Pm-3n V3Ge(110) on P-3m1 La2O3(0001); ML-r2SCAN+rVV10 with HSE06 band edges (remark: this method failed a lab check); electron Schottky barrier: 1.18 eV
rhombohedral KNdTe2 (0001) with a hexagonal Co (10-11) overlayer; ML-r2SCAN+rVV10 with HSE06 band edges (remark: this method failed a lab check; 4f levels left out); electron Schottky barrier: 1.67 eV